Estimated by a model fitted to DFT

- alpha-Al2O3, complex of a carbon atom occupying an aluminum site and a Cu_i interstitial: estimated HSE06 stabilization energy of the pair in C_Al(+1) + Cu_i(+2) → C_Al–Cu_i(+3) 0.57 eV
- bulk 2H-MoS2, Sc on the Mo site next to a H atom at an interstitial site: ML-predicted HSE06 (remark: shallow levels aren't counted) transition level for 0/-1 relative to the VBM 0.17 eV
- silicon, extra F atom between lattice sites next to the Cu-on-Si substitution: surrogate HSE06 (remark: shallow levels aren't counted) location of ε(+1/0) above the valence band edge 0.2 eV
- cubic BAs (F-43m), vacant As site immediately neighbouring one Cl atom in an interstitial position: surrogate HSE06 binding energy (Fermi level at the valence band's top) 2.2 eV
- beta-Ga2O3 (C2/m), Sc on Ga's site next to interstitial O: ML-predicted HSE06 binding energy (Fermi level at the conduction band's bottom) 0.88 eV
- zinc-blende GaSb (F-43m), W on Ga's site next to Y on Ga's site: ML-HSE06 (remark: shallow levels aren't counted) location of ε(+1/0) above the valence band edge 0.52 eV
- wurtzite GaN, F on the N site beside C replacing a N atom: ML-predicted HSE06 (remark: shallow levels aren't counted) ε(+1/-1) − E_V 3.03 eV
- bulk hexagonal BN, Cu on the B site next to Sc substituting for B: surrogate HSE06 binding energy with the Fermi level at mid-gap 0.64 eV
- w-AlN, As at a N site paired with the Al vacancy: estimated HSE06 neutral binding energy 4.35 eV
- La2O3 (P-3m1), migration of interstitial iodine, hexagonal, charge +1: ML-HSE06 rate-limiting migration barrier 1.06 eV
- rutile GeO2, silicon on the germanium site beside manganese substituting for germanium: ML-estimated HSE06 binding energy of the neutral pair 0.13 eV
- monoclinic HfO2, In_Hf-N_i complex: ML-estimated HSE06 pair binding energy (In_Hf(-1) + N_i(-3) → In_Hf–N_i(-4)) -0.42 eV